These calculated values have been blurred a little, so none is exact.

For a calcium–fluorine divacancy in α-CaF2 (remark: the host may rearrange around v_Ca–v_F(+1); the host may rearrange around v_Ca(0)), we find the approximate r2SCAN Eb for V_Ca^{×} + V_F^{•} → (V_Ca–V_F)^{•} (isolated defects minus complex) to be 0.78 eV.
In approximate PBE0, the Eb for F_O^{×} + Si_Y′ → (F_O–Si_Y)′ (isolated defects minus complex) associated with fluorine incorporated on the oxygen sublattice adjacent to silicon incorporated on the yttrium sublattice in bixbyite Y2O3 is about 0.91 eV.
With the approximate r2SCAN functional, the Eb for F_O^{•} + V_O^{×} → (F_O–V_O)^{•} (isolated defects minus complex) for fluorine incorporated on the oxygen sublattice adjacent to an oxygen-site vacancy in MgO works out to 0.1 eV.
The predicted Eb for Mn_Ga^{•} + Be_i^{••} → (Mn_Ga–Be_i)^{•••} (isolated defects minus complex) for Mn on Ga's site next to interstitial Be in wurtzite GaN (P63mc), using approximate r2SCAN, is about -0.99 eV.
Density functional theory with approximate r2SCAN puts the Eb for V_O^{×} + V_O^{•} → (V_O–V_O)^{•} (isolated defects minus complex) for a vacancy of O next to a vacancy of O in HfZrO4 (Pc, an ordered alloy) at about 0.12 eV.
The approximate HSE06 prediction for the Eb for p-type limit, EF = Ev (isolated defects minus complex) of F on O's site next to a vacancy of Al in rhombohedral LaAlO3 (R-3c) (remark: the host may rearrange around F_O–v_Al(+2); the host may rearrange around v_Al(+2); a lower state of v_Al(+2) may be missing) is -0.3 eV.
Within approximate HSE06, the Eb for p-type limit, EF = Ev (isolated defects minus complex) for boron incorporated on the gallium sublattice adjacent to tin incorporated on the gallium sublattice in GaAs comes to -0.28 eV.
If you need the Eb for H_i′ + H_i^{•} → (H_i–H_i)^{×} (isolated defects minus complex) for hydrogen in an interstitial position adjacent to hydrogen in an interstitial position in bromellite (BeO), approximate PBE0 gives 2.91 eV.
Modelling chlorine incorporated on the carbon sublattice adjacent to phosphorus incorporated on the carbon sublattice in 4H-SiC with approximate r2SCAN, one finds that the Eb for Cl_C^{•} + P_C^{•} → (Cl_C–P_C)^{••} (isolated defects minus complex) is -0.44 eV.
The approximate HSE06 Eb for Ca_Al′ + Zr_Al^{•} → (Ca_Al–Zr_Al)^{×} (isolated defects minus complex) for Ca on Al's site next to Zr on Al's site in alpha-Al2O3 (R-3c) is 0.37 eV.
